CoGa₃ contact to CdTe (001) by ML-r2SCAN with HSE06 band edges (remark: this method failed a lab check) -> electron barrier 0.27 eV
Zr₂Ga contact to AlGaSb₂ (001) by ML-r2SCAN with HSE06 band edges (remark: this method failed a lab check) -> electron barrier 0.48 eV
TiCu₂Al contact to c-BN (001) by ML-r2SCAN with HSE06 band edges (remark: this method failed a lab check) -> electron barrier 3.09 eV
MgIr₂ contact to 4H-SiC (0001) by ML-r2SCAN with HSE06 band edges (remark: this method failed a lab check) -> electron barrier 1.36 eV
Ag₃Sb contact to SiGe (001) by ML-r2SCAN with HSE06 band edges (remark: this method failed a lab check) -> electron barrier 0.76 eV
CoGa₃ contact to GaAs (001) by ML-r2SCAN with HSE06 band edges (remark: this method failed a lab check) -> electron barrier 0.62 eV
Zr₃Cu₄Si₂ contact to 6H-SiC (0001̄) by ML-r2SCAN with HSE06 band edges (remark: this method failed a lab check) -> electron barrier 0.65 eV
TiPt₈ contact to 3C-SiC (001) by ML-r2SCAN with HSE06 band edges (remark: this method failed a lab check) -> electron barrier 0.73 eV
Zr contact to 4H-SiC (0001) by ML-r2SCAN with HSE06 band edges (remark: this method failed a lab check) -> electron barrier 1.12 eV
Mg₂La contact to CdSe (0001) by ML-r2SCAN with HSE06 band edges (remark: this method failed a lab check) -> electron barrier -0.58 eV
Nb₂Se contact to GaN (0001) by ML-r2SCAN with HSE06 band edges (remark: this method failed a lab check) -> electron barrier 0.33 eV
ZrIr₂ contact to Ge (111) by ML-r2SCAN with HSE06 band edges (remark: this method failed a lab check) -> electron barrier 0.50 eV
La₃Sn₇ contact to SiGe (110) by ML-r2SCAN with HSE06 band edges (remark: this method failed a lab check) -> electron barrier 0.78 eV
ScB₁₂ contact to c-BN (001) by ML-r2SCAN with HSE06 band edges (remark: this method failed a lab check) -> electron barrier 3.05 eV
Zr₃Ir contact to InGaP₂ (110) by ML-r2SCAN with HSE06 band edges (remark: this method failed a lab check) -> electron barrier 0.76 eV
VP contact to GaSb (001) by ML-r2SCAN with HSE06 band edges (remark: this method failed a lab check) -> electron barrier 0.47 eV
ZrRh3 on Ge(111) by ML-r2SCAN with HSE06 band edges (remark: this method failed a lab check) -> electron barrier 0.62 eV
ZrMo₂ contact to AlGaAs₂ (001) by ML-r2SCAN with HSE06 band edges (remark: this method failed a lab check) -> electron barrier 0.74 eV
NbN contact to Si (001), with interfacial W by ML-r2SCAN with HSE06 band edges (remark: this method failed a lab check) -> electron barrier 0.57 eV
CoAl contact to AlN (101̄0) by ML-r2SCAN with HSE06 band edges (remark: this method failed a lab check) -> electron barrier 2.60 eV
La contact to β-Ga₂O₃ (010) by ML-r2SCAN with HSE06 band edges (remark: this method failed a lab check) -> electron barrier 0.05 eV
ZrC contact to Si (110) by ML-r2SCAN with HSE06 band edges (remark: this method failed a lab check) -> electron barrier 0.45 eV
Y₂Au contact to c-BN (110) by ML-r2SCAN with HSE06 band edges (remark: this method failed a lab check) -> electron barrier 2.78 eV
TiSi contact to ZnO (101̄0) by ML-r2SCAN with HSE06 band edges (remark: this method failed a lab check) -> electron barrier -0.17 eV
YGa on diamond(001) by ML-r2SCAN with HSE06 band edges (remark: this method failed a lab check) -> electron barrier 4.24 eV
MgGa₂ contact to InGaP₂ (001) by ML-r2SCAN with HSE06 band edges (remark: this method failed a lab check) -> electron barrier 0.70 eV
Hf₅Ge₃ contact to Ge (111) by ML-r2SCAN with HSE06 band edges (remark: this method failed a lab check) -> electron barrier 0.55 eV
TiCr₂ contact to Ge (111) by ML-r2SCAN with HSE06 band edges (remark: this method failed a lab check) -> electron barrier 0.50 eV
HfIr₃ contact to Si (111), with interfacial Pt by ML-r2SCAN with HSE06 band edges (remark: this method failed a lab check) -> electron barrier 0.66 eV
FeAl contact to 4H-SiC (0001̄) by ML-r2SCAN with HSE06 band edges (remark: this method failed a lab check) -> electron barrier 1.44 eV
TiB₂ contact to GaN (0001̄) by ML-r2SCAN with HSE06 band edges (remark: this method failed a lab check) -> electron barrier 0.14 eV
VPd₂ contact to Si (001), with interfacial Ba by ML-r2SCAN with HSE06 band edges (remark: this method failed a lab check) -> electron barrier 0.45 eV